Estimates only: a machine-learned model predicted what each named method would give, and no value below is a calculation or measurement. Some random noise has been added.

The best-site segregation energy (interface minus semiconductor interior) for B on a host lattice site at the buried interface of Ni3Ge-covered Si(001) (remark: an idealized interface), according to ML-predicted r2SCAN, is -1.05 eV.
With ML-predicted r2SCAN, the interface segregation energy (lowest-energy interface site minus semiconductor bulk site) for one Ta atom in an interstitial position at the interface of LaSi2 on SiGe(110) (remark: an idealized interface) is -1.90 eV.
At the ML-predicted r2SCAN level, the solute segregation energy (energy with the dopant at its preferred interface site less that with it in the semiconductor) for the TiPt8/SiGe(110) interface with an extra Zr atom between lattice sites (remark: an idealized interface) is -3.6 eV.
The ML-predicted r2SCAN number for the segregation energy (dopant energy at the best interface site minus that inside the semiconductor) of a single Mo interstitial where a-Ta0.7La0.3O2.2 meets Si(001) (remark: an idealized interface; a learned potential made the glass) is 0.8 eV.
Within the ML-predicted r2SCAN approximation, the interfacial segregation energy for a single Au interstitial at the plane of contact between PdGe and Si(001) (remark: an idealized interface) takes the value about -2.1 eV.
Based on ML-predicted r2SCAN, the segregation energy (energy change on moving the dopant from inside the semiconductor to its most stable interface site) for the Si_Ge substitutional defect at the interface of a-Ti0.8Zr0.2O2 on Ge(001) (remark: an idealized interface; a learned potential made the glass) is estimated at about -1.6 eV.
Going by ML-predicted r2SCAN, the dopant segregation energy (positive if the dopant prefers the semiconductor interior to every interface site) for the As_Si substitutional defect sitting between the Sc3Si5 film and the SiGe(001) surface (remark: an idealized interface) should be -1.1 eV.
Evaluating the best-site segregation energy (interface minus semiconductor interior) for one C atom in place of a host Si atom placed at the VN (rock salt)-on-Si(001) interface (remark: an idealized interface) with ML-predicted r2SCAN gives -1.07 eV.
ML-predicted r2SCAN | one Al atom in an interstitial position at the Si(110) face beneath a layer of HfN (remark: an idealized interface) | interface segregation energy (referenced to the dopant inside the semiconductor, negative if the best interface site attracts it) | about -2.07 eV
For the interfacial segregation energy of the S interstitial at the interface that Ge(110) forms with TaC (remark: an idealized interface), ML-predicted r2SCAN yields -2.7 eV.
Based on ML-predicted r2SCAN, the interfacial segregation energy for an interface between NiSi and SiGe(110) containing the Cu_i defect (remark: an idealized interface) is estimated at about -1.7 eV.
Within the ML-predicted r2SCAN approximation, the segregation energy per atom (most stable interface position minus a position inside the semiconductor) for an interstitial C atom at the Hf2Cu (relaxed from COD 1524980)/SiGe(110) interface (remark: an idealized interface) takes the value -3.4 eV.
For the Sb_Ge substitutional defect at the Mg (hcp)/Ge(001) interface (remark: an idealized interface), the ML-predicted r2SCAN dopant segregation energy is -1.0 eV.
System: In substituting for Si at the Si(001) face beneath a layer of a-TiO2 (remark: an idealized interface; a learned potential made the glass); functional: ML-predicted r2SCAN; segregation energy (dopant energy at the best interface site minus that inside the semiconductor): -0.19 eV.
Entry for a substitutional Ga atom located at the Si(001)/Cr boundary (remark: an idealized interface): ML-predicted r2SCAN interface segregation energy = -0.6 eV.
